Machine-learning estimates, not calculations

Crystal  Method  Remark  Work of separation [J/m2]
La2BiO2(101) on PrCd(100)  ML-predicted r2SCAN+rVV10  -  2
TmMg(100) on LuN(100)  ML-predicted r2SCAN+rVV10  this method failed a lab check: work of separation  1.9